## orthorhombic Ag2 Be1 In2 S5 (C222₁)
ML-r2SCAN meta-GGA results
E_form: -0.67 eV/atom

## Ge₄₄As₁₅Se₄₁ glass (at.%)
ML-r2SCAN meta-GGA results
remark: a learned potential made the glass
ε(0): 18.3

## Si0.09375Ge0.90625/Si0.25Ge0.75 on Si0.5Ge0.5(001)
ML-HSE06+SOC results
remark: this method failed a lab check
valence band step from Si₀.₂₅Ge₀.₇₅ to Si₀.₀₉₃₇₅Ge₀.₉₀₆₂₅: 0.17 eV

## tetragonal Ag1 Ga4 P3 Se2 (I4̄m2)
ML-r2SCAN+rVV10 results
hole effective mass m_p*: 0.72 m₀